Surrogate-model predictions for known or invented materials (not simulated directly)

formula  theory  remark  density [g/cm³]
Ni$_{0.61}$Fe$_{0.25}$Ta$_{0.14}$ amorphous alloy  ML-DFT (r2SCAN)  a learned potential made the glass  10.4